Machine-learning estimates, not calculations

We ran ML-estimated DFT-HSE06 on the Ni-vacancy pair (Ni<sub>i</sub>–V<sub>O</sub>) in monoclinic hafnium(IV) oxide (No. 14) and found that its binding energy (positive if they attract) (Fermi level at the host's own trapped hole's level) is -1.52 eV.